Estimates from a network trained on simulations for materials that may not exist

According to ML-r²SCAN+rVV10, CdZn2PBr3 (Pm) has a modulus of rigidity (G) of 12.5 GPa.
According to ML-r²SCAN, orthorhombic Al2PtNi5 (Pbam) has a modulus of rigidity (G) of 97 GPa.
According to ML-PBEsol, orthorhombic Pb5ZnAg2Tl2 (Pmmn) has a modulus of rigidity (G) of 11.1 GPa.
At the ML-r²SCAN level, orthorhombic MnSn6Te2 (Pmm2) shows a modulus of rigidity (G) of 19.6 GPa.
According to ML-r²SCAN, cubic ScMnTi2 (Fm-3m) has a modulus of rigidity (G) of 38.2 GPa.
According to ML-r²SCAN, Mg4Zn6NiIr (Cm) has a modulus of rigidity (G) of 41.3 GPa.
At the ML-r²SCAN level, orthorhombic Au12Mn3Nb (Pca21) shows a modulus of rigidity (G) of 31.2 GPa.
At the ML-r²SCAN level, tetragonal Pt2Ni8Co2V3Ta3 (I4/mmm) shows a modulus of rigidity (G) of 101 GPa.